Machine-learning estimates, not calculations

{"formula": "SiC", "sg": "F-43m", "case": "C-site Sn with an adjacent C vacancy in charge state -1, 3C", "xc": "surrogate r2SCAN", "migration barrier [eV]": 5.99}